Properties predicted by machine learning (not calculations).

compound  symmetry  method  remark  result
V2I3Br3  Pm  ML-HSE06 hybrid DFT  -  predicted band gap 1.66 eV
lutetium sulfide  Pnma  ML-HSE06, on the structure from rev-vdW-DF2  -  electronic permittivity in HSE06 6.91
In0.3125Al0.6875As0.5P0.5/GaAs0.5625P0.4375 on GaAs(110)  -  ML-HSE06+SOC  this method failed a lab check  hole barrier from the first layer into the second -0.39 eV
Cs2TiMo3O12  C2  ML-HSE06 hybrid DFT  -  electronic permittivity 3.03
YIr5Si2  Immm  ML-r2SCAN meta-GGA  -  formation energy -0.74 eV/atom
H25C26N3O12  P4122  ML-GW (G₀W₀@r2SCAN)  -  predicted band gap 5.22 eV
SrCu<sub>2</sub>V<sub>2</sub>O<sub>8</sub>  P-1  ML-r2SCAN+U  -  predicted band gap 2.08 eV
RbMgAs  P4/nmm  ML-G0W0 with spin-orbit coupling  -  predicted band gap 2.32 eV